compound  method  remark  Young's modulus [GPa]
amorphous Co31Ba31Ti28Zr10 oxide  ML-r2SCAN+rVV10  a learned potential made the glass  67